Estimated by a model fitted to DFT

Crystal & Functional & Remark & Work of separation [J/m²] \\
\hline
KLaS$_2$(0001) [R-3m]/LaOS(110) [Cmce] junction & ML-predicted r²SCAN+rVV10 & - & 0.8 \\
ZrB$_2$(10-11) [P6/mmm]/WSe$_2$(0001) [P6$_3$/mmc] junction & ML-predicted r²SCAN+rVV10 & this method failed a lab check: work of separation & 0.81 \\
AgBr(100) [Fm-3m]/TiCoSb(110) [F-43m] junction & ML-predicted r²SCAN+rVV10 & - & 1.34 \\
TiAlN$_2$(001) [P4/mmm] [rock salt (100)]/Zr(0001) [P6$_3$/mmc] junction & ML-predicted r²SCAN+rVV10 & - & 3.16 \\
TiS$_2$(0001) [P-3m1]/Ba$_3$As$_2$O$_8$(0001) [R-3m] junction & ML-predicted r²SCAN+rVV10 & - & 0.32 \\
TiAl$_3$(001) [I4/mmm]/ZrSe$_3$(001) [P2$_1$/m] junction & ML-predicted r²SCAN+rVV10 & this method failed a lab check: work of separation & 1.67 \\
P63/mmc Tc(0001) on Pnma Pt3Ge2(001) & ML-predicted r²SCAN+rVV10 & - & 3.16 \\
Bi(0001) on top of ζ-Fe2N-structured V$_2$C(110) & ML-predicted r²SCAN+rVV10 & this method has passed no lab check, and failed one on pairs that react & 2.04 \\
I4/mcm Zr2Ni(110) on Im-3m Cs(100) & ML-predicted r²SCAN+rVV10 & - & 0.81 \\
Fm-3m ZrB12(100) on P6/mmm ScB2(0001) & ML-predicted r²SCAN+rVV10 & - & 4.35 \\
NiSi$_2$(110) [Fm-3m]/SiS$_2$(010) [Ibam] junction & ML-predicted r²SCAN+rVV10 & this method failed a lab check: work of separation & 0.24 \\
ZrB$_{12}$(110) [Fm-3m]/CuI(110) [F-43m] junction & ML-predicted r²SCAN+rVV10 & this method failed a lab check: work of separation & 1.36 \\
ZrO$_2$(100) [P4$_2$/nmc]/BaAl$_2$O$_4$(0001) [P6$_3$22] junction & ML-predicted r²SCAN+rVV10 & - & 2.08 \\
AgScO$_2$(0001) [R-3m]/SrCuAs(11-20) [P6$_3$/mmc] junction & ML-predicted r²SCAN+rVV10 & - & 2.16 \\
P21/c MoO2(10-1) on P21 Te2O5(001) & ML-predicted r²SCAN+rVV10 & this method failed a lab check: work of separation & 1.51 \\
cubic cesium hexachloroplatinate (110)/pyrochlore gadolinium stannate (110) interface & ML-predicted r²SCAN+rVV10 & - & 0.5 \\